Estimated by a model fitted to DFT

ML-estimated HSE06 run on monoclinic HfO2, substitutional N on the O site next to a single Cr interstitial (remark: shallow levels aren't counted) finished: transition level above valence band (+2/+1) = 2.47 eV